Estimated by a model fitted to DFT

Crystal; Functional; Remark; W_sep [J/m^2]
cubic Sr3SnO(100) deposited on orthorhombic Pd7Se4(100); ML-predicted r²SCAN+rVV10; -; 2.22
P6/mmm TiB2(10-11) on Imma BaAg2(121); ML-predicted r²SCAN+rVV10; -; 1.75
I4/mmm TiH2(112) on P-62m Pd2Ge(11-21); ML-predicted r²SCAN+rVV10; -; 2.26
hexagonal Hf(10-10) deposited on trigonal Ta2C(0001); ML-predicted r²SCAN+rVV10; -; 4.7
C2/m Nb6C5(11-1) on P63/mmc AuSn(10-10); ML-predicted r²SCAN+rVV10; -; 2.44
Fddd Sc2S3(001) on Immm Rb2PtS2(001); ML-predicted r²SCAN+rVV10; -; 0.45
cubic Fe3O4(100) deposited on orthorhombic RuP2(101); ML-predicted r²SCAN+rVV10; this method failed a lab check: work of separation; 1.93
Aem2 Bi2TeO5(100) on F-43m ZnSe(100); ML-predicted r²SCAN+rVV10; -; 0.58
NaCl-type PaN(111) deposited on orthorhombic CaAg(111); ML-predicted r²SCAN+rVV10; -; 1.9
Fm-3m VH2(111) on P63mc AlN(0001)B; ML-predicted r²SCAN+rVV10; this method failed a lab check: work of separation; 3.13
CoAl(110)/CaMoO4(001); ML-predicted r²SCAN+rVV10; this method failed a lab check: a work of adhesion's change between two substrates; 1.06
hexagonal Ti(10-11) deposited on trigonal La2O2S(0001); ML-predicted r²SCAN+rVV10; this method failed a lab check: work of separation; 1.96